Estimates for ideal, clean interfaces

Crystal, Functional, Remark, Work of separation W_sep [J/m^2]
hexagonal Pt2Si3 (0001)/hexagonal Tm (10-10) junction, surrogate r²SCAN+rVV10, -, 3.67
tetragonal La2O2Te (101)/tetragonal YPO4 (100) junction, surrogate r²SCAN+rVV10, -, 0.63
P-3m1 SrMg2Sb2(0001) on P63/mmc WS2(0001), surrogate r²SCAN+rVV10, -, 0.41
hexagonal V2AlC (10-10)/cubic V3Si (111) junction, surrogate r²SCAN+rVV10, -, 3.06
tetragonal MgH2 (110)/cubic K2PdCl6 (100) junction, surrogate r²SCAN+rVV10, -, 0.2
tetragonal FePt (001)/hexagonal GaN (10-10) junction, surrogate r²SCAN+rVV10, this method failed a lab check: work of separation, 2.61
tetragonal Zr5Te4 (100)/hexagonal VB2 (10-11) junction, surrogate r²SCAN+rVV10, -, 1.38
Cr (110)/V2O5 (001) stack, surrogate r²SCAN+rVV10, this method failed a lab check: a work of adhesion's change between two substrates, 2.17